formula & space group & case & method & remark & result \\
\hline
Ba4BeO5 & P21 & - & ML-r²SCAN & - & effective mass of electrons 0.92 m0 \\
Ba₂Mn₆AlVRh₃ & P6̄ & - & ML-r²SCAN & - & ωp 2.10 eV \\
Y₈ZrTi₇Rh₈O₄₀ & P2₁/c & (100) surface plane, from the bulk band edges & ML-r²SCAN+rVV10 & - & ionisation energy 4.52 eV \\
CsTl(SH)₂ & I4/m & - & ML-r²SCAN+rVV10 & - & effective mass (holes) 1.05 m0 \\
In₂SnO₄ & Ama2 & (100) surface plane, from the bulk band edges & ML-r²SCAN & - & ionisation energy 5.78 eV \\
Ti₃Mn electrode on a-HfSiO₄, interfacial oxygen 4.5 nm⁻² & - & - & ML-r²SCAN & a learned potential made the glass & unrelaxed work of separation 2.42 J/m^2 \\
LaGaO₃ (110)/tetragonal GeO₂ (110) interface, coincidence cell 2 & - & - & ML-r²SCAN+rVV10 & this method failed a lab check & separation work 1.73 J/m^2 \\
MgTiCd3GeO8 & Amm2 & - & ML-r²SCAN & without LO-TO splitting & highest Γ-point phonon frequency 764 1/cm \\
LaHfZn2 & P4/mmm & - & ML-r²SCAN & - & formation energy per atom -0.23 eV per atom \\
La₂Ru₂Al₃ & P3̄m1 & - & ML-r²SCAN & - & formation energy per atom -0.52 eV per atom \\
CoGaAlO₄ & P4₁22 & - & ML-r²SCAN+U & - & bulk modulus B 209 GPa \\
Ag₂F (011̄1)/RbLaS₂ (101̄4), coincidence cell 2 & - & - & ML-r²SCAN+rVV10 with HSE06 band edges & this method failed a lab check & n-type barrier height 1.69 eV \\